Machine-learning estimates, not calculations

Compound  Theory  Remark  Work of separation [J/m²]
Ga(010) bonded to OsB2(210)  estimated r2SCAN+rVV10  this method has passed no lab check, and failed one on pairs that react  2.44
β-W(110) on a TiCoSb(110) substrate  estimated r2SCAN+rVV10  this method failed a lab check: work of separation  3.8
SrZnO2(100) on a Ca3SiO(110) substrate  estimated r2SCAN+rVV10  -  1.69
NbB(111) on a Ti5Si3(10-11) substrate  estimated r2SCAN+rVV10  -  4.64
I4/mcm Ta5Si3(110) on Pm-3m CoAl(111)  estimated r2SCAN+rVV10  -  5.11
R-3m LiPb(11-20) on P-62m TaN(10-11)  estimated r2SCAN+rVV10  -  1.79
W2C(101) on a BaSiF6(11-20) substrate  estimated r2SCAN+rVV10  this method failed a lab check: work of separation  0.56
K2Te(110) on an AlP(110) substrate  estimated r2SCAN+rVV10  -  0.61
Ca2Ta2O7(110) on a LiTa3O8(110) substrate  estimated r2SCAN+rVV10  -  1.23
P4/nmm PrOBr(001) on Fd-3m Ge(110)  estimated r2SCAN+rVV10  -  0.23
LaPt2(110) on a cubic GaN(110) substrate  estimated r2SCAN+rVV10  this method failed a lab check: work of separation  2.22
FePt(001) on a La4Ti3O12(01-12) substrate  estimated r2SCAN+rVV10  this method failed a lab check: work of separation  1.38
Hf3AlN(010) on a TiSe(10-10) substrate  estimated r2SCAN+rVV10  -  2.36
cubic NbN(100) on a MgB4(101) substrate  estimated r2SCAN+rVV10  this method failed a lab check: work of separation  2.28
ScSi(010) on a HgIn(01-12) substrate  estimated r2SCAN+rVV10  -  1.6
CaMg2Sb2(0001) on a LaCuOS(101) substrate  estimated r2SCAN+rVV10  -  0.89